Within ML-r²SCAN, La₅CuGe₂ [I4/mcm] is found to have a ratio of bulk to shear moduli (K/G) of 2.79.